Estimates, from a fitted model

# ML-estimated atomic volume Ω [Å³]; ML-estimated bulk modulus [GPa]; ML-estimated heat of formation [eV/atom]
SnSi4N2H6S2 | 16.6 15.7 -0.32
SnV₅ | 14.6 159 -0.12
Ag₃CN₃CuO₆ | 13.4 32.2 -0.26
CSe₂O₆ | 13.8 21.5 -0.93
AgSbH₆N₂Cl₂O₂ | 12.8 18.7 -0.61
Fe₄As₃ | 13.9 94 -0.19
InNbS2 | 21 56 -0.98
Nb₂LaLiO₇ (I4₁/acd) | 13.0 97 -3.08
Mg0.95Fe0.05CoAs2O7 | 11.8 88 -1.80
Ta2Cu2S7 | 19.8 43.7 -0.83
GaS₂ | 22 30.2 -0.74
Ag₆PS₅F | 19.7 45.9 -0.37
K2ReS3 | 27 20.6 -1.00
Ca2YbTaO6 (Fm-3m) | 13.0 148 -3.53
KNdP₂H₂CO₇ | 12.9 47.5 -2.30
SiGeNi | 14.1 135 -0.26
Cs₂K₀.₉₉Na₀.₀₁BiF₆ | 22 28.6 -2.74
KSbGaH₂Br₃O₄ | 20 19.6 -1.45
Pr₂TeSe₂ | 30 55 -2.06
SiH₉C₃O₂Cl₃ | 13.0 8.2 -0.68
Ag₀.₉In₀.₁ | 17.4 97 -0.03
Os₃C₁₂Cl₂O₁₂ | 18.0 14.8 -0.68
Sn₂K₂S₅ | 27 22.5 -0.90
VMgSrO₄F | 13.0 81 -3.13